Machine-learning estimates, not calculations

| Compound | Method | Remark | Work of separation [J/m^2] |
|---|---|---|---|
| P4/mbm KAlF₄ (001)/P4₁2₁2 SiO₂ (100) interface | ML-r2SCAN+rVV10 | - | 0.49 |
| I4/mcm Cr₅B₃ (112)/Cmce FeSi₂ (110) interface | ML-r2SCAN+rVV10 | this method failed a lab check: work of separation | 5.01 |
| I4/mmm WSi₂ (001)/Cmcm CaTi₂O₄ (001) interface | ML-r2SCAN+rVV10 | - | 2.17 |
| P6₃/mmc YSF (0001)/P4/mmm K₂PdCl₄ (100) interface | ML-r2SCAN+rVV10 | - | 0.63 |
| P6₃/mmc Ru (0001)/Fm3̄m TmN (100) interface | ML-r2SCAN+rVV10 | this method failed a lab check: work of separation | 2.51 |
| P42/nmc HfO2(100) on R-3m Sr3P2O8(01-12) | ML-r2SCAN+rVV10 | - | 1.94 |
| P6₃/mmc PtSn (101̄1)/Cmc2₁ MoP₂ (010) interface | ML-r2SCAN+rVV10 | - | 2.03 |
| P6₃/mmc Ru₂B₃ (101̄0)/P6₃/mmc Ti₂GaN (101̄0) interface | ML-r2SCAN+rVV10 | - | 2.98 |
| Fm3̄m Pd (110)/I4/mmm NbGa₃ (101) interface | ML-r2SCAN+rVV10 | - | 4.31 |
| Ir(111) on Sn-ended SrSnO3(010) (orthorhombic perovskite structure) | ML-r2SCAN+rVV10 | this method failed a lab check: a work of adhesion's change between two substrates | 2.13 |
| R-3m Ba3As2O8(0001) on Cm ScAl3N4(010) [wurtzite (11-20)] | ML-r2SCAN+rVV10 | - | 0.97 |
| Pnnm CuSe₂ (101)/Pm3̄m BaZrO₃ (110) interface | ML-r2SCAN+rVV10 | this method failed a lab check: work of separation | 0.69 |
| Fm3̄m Rh (100)/C2/c SnNb₂O₆ (001) interface | ML-r2SCAN+rVV10 | this method failed a lab check: work of separation | 1.6 |
| Pnma PdGe (111)/P3̄m1 SnSe₂ (0001) interface | ML-r2SCAN+rVV10 | this method failed a lab check: work of separation | 0.96 |
| Pnma AlO2H(100) on I4/mcm Ba3TiS5(001) | ML-r2SCAN+rVV10 | - | 0.7 |
| P6/mmm TaB₂ (101̄2)/Fm3̄m PbS (110) interface | ML-r2SCAN+rVV10 | this method failed a lab check: work of separation | 2 |
| I4/mmm Rb₂HgO₂ (001)/P4/nmm CaHI (001) interface | ML-r2SCAN+rVV10 | - | 0.19 |
| Im3̄m Nb (111)/P6/mmm YGa₂ (0001) interface | ML-r2SCAN+rVV10 | - | 3.16 |
| Fm3̄m Au (111)/Pm3̄m ScPt₃ (111) interface | ML-r2SCAN+rVV10 | - | 3.04 |
| Fm3̄m ErAs (100)/Aem2 Bi₂TeO₅ (100) interface | ML-r2SCAN+rVV10 | this method failed a lab check: work of separation | 0.95 |
| Im3̄m Nb (100)/F4̄3m BN (110) interface | ML-r2SCAN+rVV10 | this method failed a lab check: work of separation | 2.44 |
| Al₃Sc (111)/rock salt-structured LiF (001) interface | ML-r2SCAN+rVV10 | this method failed a lab check: a work of adhesion's change between two substrates | 0.43 |
| Fm-3m PtIn2(111) on P-62m SrP(10-10) | ML-r2SCAN+rVV10 | this method failed a lab check: work of separation | 1.38 |
| P6/mmm HfB₂ (112̄0)/P6₃/mmc Mg (101̄1) interface | ML-r2SCAN+rVV10 | - | 3 |